## junction between Ga0.375In0.625As and Al0.625In0.375As on InAs0.5Sb0.5(001)
ML-HSE06 + spin-orbit coupling results
remark: this method failed a lab check
electron barrier from the first layer into the second layer: 0.72 eV

## magnesium-tellurium-selenium glass (35 at.% Mg, 25 at.% Te and 40 at.% Se)
ML-DFT (r2SCAN) results
remark: a learned potential made the glass
static relative permittivity: 14.4